Rough figures, taken from calculations and perturbed at random

1. hexagonal GaN, C–F defect pair (C_{N}–F_{i}): approximate HSE06 hybrid DFT (remark: C_N–F_i(+1) can rearrange into a lower defect; the host may rearrange around C_N–F_i(+1); C_N–F_i can rearrange into a lower defect; F_i can rearrange into a lower defect) binding energy Eb (isolated defects minus complex) for C_{N}^{0} + F_{i}^{+} -> (C_{N}–F_{i})^{+} 2.02 eV